Estimates from a network trained on simulations for materials that may not exist.

When LiTlZnTe2(0 0 1) (#12) is calculated with ML-r²SCAN, the ionization energy is 4.49 eV.

We ran ML-r²SCAN on Zr3RhGa3 (#63) and found that its plasma frequency is 3.28 eV.

When La3CoGa2O9 (#164) is calculated with ML-HSE06, the estimated band gap is 4.00 eV.

When Na2CuZrO4 (Pmn21) is calculated with ML-r2SCAN+U, the formation energy is -2.26 eV per atom.

When tetragonal Ba2SnO4(001) with a hexagonal YCu5(0001) overlayer is calculated with ML-r2SCAN+rVV10 (remark: this method failed a lab check), the work of separation is 1.03 J/m².

When Mg5Hf12N18 (#162) is calculated with ML-r²SCAN, the shear modulus is 158 GPa.

When Sr vacancy diffusion in Sr5Nb4O15 (#164) (ion charge: 2, path: the easiest) is calculated with ML-HSE06 on a learned potential's paths, the migration barrier is 0.68 eV.

We ran ML-HSE06 on RbNiF3 (Pm-3m) and found that its electronic permittivity is 2.41.

We ran ML-r²SCAN on Si2TiO6(1 1 -2) (#15) and found that its ionization energy is 8.01 eV.

We ran ML-BEEF-vdW, on RPBE's structures on the (112) surface of BaCu2Sn3 (C2/m) and found that its adsorption energy of H by BEEF-vdW is 0.01 eV.

We ran ML-HSE06 on Se6H4CuN6Te2 (#11) and found that its estimated band gap is 1.50 eV.

We ran ML-r²SCAN on TiIrGe(1 1 0) (#216) and found that its surface energy is 1.69 J/m².

We ran ML-r2SCAN on a learned potential's paths on interstitial vanadium diffusion in trivanadium tetrasulfide (#58) (path: the easiest) and found that its migration barrier is 1.38 eV.

When LaCo2Al (Pmma) is calculated with ML-r²SCAN, the plasma frequency is 2.69 eV.

When GaTh2Si2(3 1 0) (#127) is calculated with ML-r²SCAN, the surface energy is 1.21 J/m².

When La(111) deposited on YF3(010) is calculated with ML-r2SCAN+rVV10 with HSE06 band edges, the electron barrier is 2.51 eV.

When LiNi2Ga2 (#127) is calculated with ML-PBEsol, the estimated band gap is 0.00 eV.

When amorphous 29.5Nb2O5-48.5ZrO2-12.1Y2O3-9.8Sc2O3 (mol%) is calculated with ML-r²SCAN (remark: a learned potential made the glass), the static dielectric constant is 22.8.

When BaNpCl6 (#174) is calculated with ML-r2SCAN+U, the estimated band gap is 2.06 eV.

When the TiC(100)/PtS2 monolayer contact is calculated with ML-r2SCAN+rVV10, the unrelaxed work of separation is 0.69 J/m².

We ran ML-r2SCAN+rVV10 on the PdBi2/PtS2 monolayer contact and found that its unrelaxed work of separation is 0.44 J/m².

When the (0001) surface of TlSc2Cl6 (P-31m) is calculated with ML-r²SCAN, the work function is 3.29 eV.

When BaNpS2N (#144) is calculated with ML-r2SCANh (remark: without LO-TO splitting), the highest zone-center phonon is 697 cm⁻¹.

When CaMg4Ag2 (P42/mnm) is calculated with ML-r2SCAN+rVV10, the formation energy is -0.18 eV per atom.